Estimates, from a fitted model

For each compound: ML-estimated optical dielectric constant; ML-estimated volume per atom [Å³ per atom]; ML-estimated modulus of compression [GPa]; ML-estimated Young's modulus [gigapascals]
HoLuS₃ is 6.3 22.4 77 91
NbFeS4 is 14 18.50 53 78
H₂KO₉P₃ is 2.3 12.71 27.7 41.9
As₃Mg₂Sb₂SrY₃ is 10 26.6 53 86
Sr3SnO5 is 3.6 15.24 100 135
Al0.23In0.016Zn0.004Ga0.75N is 4.8 11.31 198 277
Au₂BaGa₂O₇ is 4.0 15.07 70 78
Ge₂O₄Sb₂Se is 7.1 18.86 42.4 61
Ca₃F₁₀S is 2.1 13.84 44.1 52
CuI₂ is 6.9 32.1 17.6 22.9
N0.9975B0.0025 is 1.6 21.2 2.25 2.95
Mg0.02Ge0.98 is 17 23.0 70 101
AsBiCdO is 14 21.8 55 48.6
Pnma BiO₃Tb is 5.3 15.16 101 123
AgO₃ is 7.2 13.10 31.6 46.5
O₆Rh₂W is 8 10.73 239 216
Fd-3m Pb1.83Mg0.27Ta1.73O6.39 is 5.5 13.84 115 141
GeHo₁₂O₂₀ is 3.6 14.10 157 182
MnBiSO6 is 3.9 12.84 68 84
AuGaS2 is 7.0 20.9 63 58
Zr₀.₉₅Os₀.₀₅Br₃.₁ is 7.5 31.5 14.6 22.1
Hf₀.₆₉Tm₀.₃₁O₁.₉ is 4.2 12.11 176 235
CsInO₂ is 3.5 19.82 64 69
CrF₁₅Sn₃ is 2.1 13.67 31.1 54
AsCa₄OP is 6.6 22.3 63 102
Y3Ta2F19 is 2.2 13.50 50 80
KH2Br3 is 2.7 25.9 11.6 15.4
Zn₀.₉Cd₀.₁S is 5.1 20.3 75 82
TbNdO3 is 4.2 14.80 150 176
R-3m B₀.₉₈Al₀.₀₂ is 8 7.60 198 417
ClOSc is 3.5 17.89 42.5 71
PbZr₀.₁₉Ti₀.₈₁O₃ is 5.8 13.13 76 108